Estimates for ideal, clean interfaces

According to estimated r2SCAN+rVV10, the Fd-3m LaRu2(111)/F-43m InSb(111)A interface (remark: this method failed a lab check: work of separation) has a work of separation of 2.23 J/m².

At the estimated r2SCAN+rVV10 level, the Fm-3m ThP(100)/Pm-3m AuZn(100) interface shows a work of separation of 1.83 J/m².

At the estimated r2SCAN+rVV10 level, the P63/mmc Ru(0001)/Pm-3m TmAu(100) interface shows a work of separation of 3.92 J/m².

At the estimated r2SCAN+rVV10 level, the P6222 NbGe2(10-11)/P4/mmm FePt(001) interface shows a work of separation of 4.1 J/m².

At the estimated r2SCAN+rVV10 level, the P-43m Cu3NbSe4(110)/Pnma CaTiO3(001) interface shows a work of separation of 0.84 J/m².

According to estimated r2SCAN+rVV10, the P-62m TaN(10-10)/Cmcm ScGe2(010) interface has a work of separation of 3.24 J/m².

At the estimated r2SCAN+rVV10 level, the Fm-3m NbN(100)/P6/mmm AlB2(10-12) interface shows a work of separation of 2.95 J/m².

According to estimated r2SCAN+rVV10, the Pm-3m HfRu(100)/Pnma LaBO3(101) interface (remark: this method failed a lab check: work of separation) has a work of separation of 1.37 J/m².

At the estimated r2SCAN+rVV10 level, the Pm-3m NbIr3(100)/F-43m AlP(100) interface (remark: this method failed a lab check: work of separation) shows a work of separation of 4.29 J/m².

At the estimated r2SCAN+rVV10 level, the F-43m CuBr(110)/I-42d ZnSnAs2(110) interface shows a work of separation of 0.84 J/m².

According to estimated r2SCAN+rVV10, the I4/mmm NbGa3(001)/P6/mmm MgB2(0001) interface has a work of separation of 4.14 J/m².

According to estimated r2SCAN+rVV10, the Fd-3m Ge(110)/Pbca PdSe2(001) interface has a work of separation of 0.68 J/m².

At the estimated r2SCAN+rVV10 level, P63/mmc Ta4AlC3(0001) on I41/amd MoB(001) shows a work of separation of 5.46 J/m².

At the estimated r2SCAN+rVV10 level, the P42/mnm V8N(110)/P63/mmc Ru2B3(10-10) interface shows a work of separation of 6.09 J/m².

According to estimated r2SCAN+rVV10, the Pm-3m FeCo(110)/F-43m AlAs(110) interface (remark: this method failed a lab check: work of separation) has a work of separation of 2.34 J/m².

According to estimated r2SCAN+rVV10, the Fm-3m ZrC(100)/Fd-3m Ge(110) interface (remark: this method failed a lab check: work of separation) has a work of separation of 2 J/m².

According to estimated r2SCAN+rVV10, the P-3m1 SrZn2P2(0001)/F-43m ZnSe(111)A interface has a work of separation of 0.89 J/m².

According to estimated r2SCAN+rVV10, the Cmcm TiSi2(001)/P63/mmc Co(0001) interface has a work of separation of 3.99 J/m².

According to estimated r2SCAN+rVV10, the Fddd Sc2Te3(001)/P-3m1 BaMg2Bi2(0001) interface has a work of separation of 0.58 J/m².

According to estimated r2SCAN+rVV10, the P63/mmc Ti2AlC(0001)/Im-3m K(100) interface has a work of separation of 0.8 J/m².

At the estimated r2SCAN+rVV10 level, the P-6m2 WC(10-10)/Pnma CaH2(001) interface (remark: this method failed a lab check: work of separation) shows a work of separation of 1.54 J/m².

At the estimated r2SCAN+rVV10 level, the I4/mmm NbGa3(101)/Pm-3m HoTl(111) interface shows a work of separation of 2.66 J/m².

At the estimated r2SCAN+rVV10 level, the I-4 Zr3Te(100)/Fm-3m HoS(100) interface shows a work of separation of 1.7 J/m².

At the estimated r2SCAN+rVV10 level, the R-3m Y2C(0001)/P6/mmm Li3N(10-10) interface (remark: this method failed a lab check: work of separation) shows a work of separation of 0.99 J/m².